{"formula": "Cs2Bi2US6", "sg": "C2/m", "xc": "ML-r2SCAN+rVV10", "ΔHf [eV/atom]": -1.20}
{"formula": "Fm-3m PrH2(111) on Cmc21 Ag2GeS3(110)", "xc": "ML-r2SCAN+rVV10", "remark": "this method failed a lab check", "work of separation [J m⁻²]": 1.77}